Rough figures, taken from calculations and perturbed at random.

[approximate r²SCAN+rVV10 with HSE06 band edges] The conduction-band edge of MnTe above that of Sc2O2S for a manganese telluride (0001)/scandium oxysulfide (0001) heterostructure is about -1.45 eV.
The conduction-band edge of Ga2Te5 above that of La2O2Te that approximate r²SCAN+rVV10 with HSE06 band edges assigns to I4/m Ga2Te5(100) on I4/mmm La2O2Te(101) is -2.1 eV.
Turning to a zinc diarsenide (100)/Sr3BiN(110) heterostructure, the approximate r²SCAN+rVV10 with HSE06 band edges conduction-band edge of ZnAs2 above that of Sr3BiN amounts to about -0.25 eV.
Property: conduction-band edge of ScAl3N4 above that of Bi2O2Se; system: a ScAl3N4(010) [wurtzite (11-20)]/bismuth oxyselenide (112) heterostructure; approximate r²SCAN+rVV10 with HSE06 band edges value: about 2.85 eV.
The approximate r²SCAN+rVV10 with HSE06 band edges data give the conduction-band edge of PdSe2 above that of Xe for a palladium diselenide (001)/xenon(110) heterostructure as about -3.39 eV.
Approximate r²SCAN+rVV10 with HSE06 band edges predicts the conduction-band edge of YNiBi above that of CuInTe2 for F-43m YNiBi(110) on I-42d CuInTe2(110) to be about 0.40 eV.
The conduction-band edge of NiO above that of InGaAs2 that approximate r²SCAN+rVV10 with HSE06 band edges assigns to a nickel oxide (100)/InGaAs2(001) [zincblende (100)] heterostructure is 1.5 eV.
Going by approximate r²SCAN+rVV10 with HSE06 band edges, the conduction-band edge of PbTiO3 above that of BaSrTi2O6 for a tetragonal lead titanate (100)/BST50(110) [perovskite (100)] heterostructure should be 0.35 eV.
[approximate r²SCAN+rVV10 with HSE06 band edges] The conduction-band edge of HfS2 above that of Li2S for P-3m1 HfS2(0001) on Fm-3m Li2S(111) is -3.15 eV.
The approximate r²SCAN+rVV10 with HSE06 band edges result for the conduction-band edge of BaMg2P2 above that of AlInAs2 of P-3m1 BaMg2P2(10-11) on P-4m2 AlInAs2(100) [zincblende (110)] is -0.19 eV.
